ML estimates for real and hypothetical materials.

We ran ML-r2SCAN+U on FeGeAlO6 (space group P-31c) and found that its longitudinal sound speed is 8.76 km/s.
When an aluminum antisite on the gallium site (Al_{Ga}) in Zn5Ga3Al2As5S5 (space group Pmm2) (under the most favorable growth conditions for the defect) is calculated with ML-r2SCAN+rVV10 with HSE06 band edges (remark: further charges may be stable), the formation energy with Fermi level at valence band top (charge -1) is 2.43 eV.
When NaNbO3 (space group Cmcm) is calculated with ML-r²SCAN, the distance to the next conduction band is 0.11 eV.
When the CuAu-I-type platinum manganese (001)/rhombohedral indium fluoride (10-11) contact is calculated with ML-r2SCAN+rVV10 with HSE06 band edges (remark: this method failed a lab check), the hole barrier is 5.70 eV.
When Ag5Zn2F12 (space group C2/m) is calculated with ML-r²SCAN, the vibrational free energy (100 K) is 33.6 meV/atom.
We ran ML-r²SCAN on Sc2Co3Si5 (space group Ibam) and found that its Poisson ratio is 0.298.
When Zr6Ni3OsPd2 (space group P4mm) is calculated with ML-r²SCAN, the bulk over shear modulus is 3.60.
We ran ML-HSE on Tl2As2S6 (space group P6422) and found that its birefringence is 0.216.
We ran ML-r²SCAN on Ca3CuAl3Ge2 (space group P-62m) and found that its absorption of a small sphere in water (400 to 700 nm) is 13.2 μm²/μm³.
When Pd5In2Ga (space group Pbam) is calculated with ML-r²SCAN, the interband ε2 (3 eV) is 8.5.
When RbSmP2S7 (space group P21/c) is calculated with ML-r²SCAN (remark: 4f levels left out), the gap slope with pressure is -21 meV/GPa.
When Pt2Co (space group I4/mmm) is calculated with ML-r²SCAN, the colour CIELAB (L*) is 86.4.
When Co2PtTe4 (space group Fd-3m) is calculated with ML-r²SCAN, the states at Fermi level with spin-orbit coupling is 0.335 per eV per atom.
When Zr5GaBi (space group P4/mmm) is calculated with ML-r²SCAN, the reflectance (450 nm) is 49.6 %.
When Y2FePtB (space group P4/mmm) is calculated with ML-r²SCAN, the predicted band gap with spin-orbit coupling is 0.00 eV.
When Sc2BiTe (space group Pbcm) is calculated with ML-r2SCAN+rVV10, the interband ε2 (1.25 eV) is 9.6.
We ran ML-r2SCAN+rVV10 with HSE06 band edges on an arsenic antisite on the aluminum site (As_{Al}) in ordered AlSb0.5As0.5 (space group P-4m2) (under the most favorable growth conditions for the defect) (remark: further charges may be stable) and found that its formation energy with Fermi level at valence band top (charge -1) is 3.83 eV.
We ran ML-r²SCAN on CuWO3 (space group Pm) and found that its largest atomic moment is 0.331 μB.
We ran ML-r2SCAN+rVV10 on antimony (0001) deposited on Si-terminated caesium chloride-structured ruthenium monosilicide (111) (remark: this method failed a lab check) and found that its contact angle is 0 degrees.
We ran ML-r²SCAN on Y4PtAg3 (space group P4/mmm) and found that its sunlight absorbed by an opaque piece is 37.7 %.
We ran ML-r2SCAN+rVV10 on C9H12O3Se (space group P21) and found that its elastic constant (C33) is 21 GPa.
When SrIrZrO6 (space group P3) (temperature: 300 K) is calculated with ML-r²SCAN, the frequency below which heat is carried (90%) is 119 cm-1.
When BaNa4MgSi6O16 (space group P-1) is calculated with ML-r²SCAN, the refractive index is 1.573.
When La3Ge3IrOs3Ru3 (space group Cmmm) is calculated with ML-r²SCAN, the interband ε2 (1 eV) is 31.3.